Machine-learning estimates, not calculations

We ran estimated r²SCAN+rVV10 on fcc rhodium(111)/rhombohedral RbTbS2(10-11) (remark: this method failed a lab check: work of separation) and found that its ideal work of separation is 1.22 J m-2.

When P63/mcm Sc5Ge3(10-10) on I-4 Zr3Te(110) is calculated with estimated r²SCAN+rVV10, the ideal work of separation is 3.22 J m-2.

We ran estimated r²SCAN+rVV10 on stannite Cu2CdGeTe4(001)/rhombohedral RbSmS2(10-14) and found that its ideal work of separation is 0.57 J m-2.

When tetragonal copper aluminum disulfide (110)/rhombohedral zinc metatitanate (10-14) is calculated with estimated r²SCAN+rVV10, the ideal work of separation is 1.25 J m-2.

When Fm-3m Co2MnSn(100) on Pnma FeB(110) is calculated with estimated r²SCAN+rVV10, the ideal work of separation is 4.49 J m-2.

When monoclinic tantalum diantimonide (001)/cubic sodium chloride (100) is calculated with estimated r²SCAN+rVV10 (remark: this method failed a lab check: work of separation), the ideal work of separation is 0.24 J m-2.

We ran estimated r²SCAN+rVV10 on cubic zinc sulfide (111)B/monoclinic PbTi3O7(001) and found that its ideal work of separation is 1.03 J m-2.

When cubic LuMg(100)/tetragonal pentaniobium trisilicide (100) is calculated with estimated r²SCAN+rVV10, the ideal work of separation is 3.33 J m-2.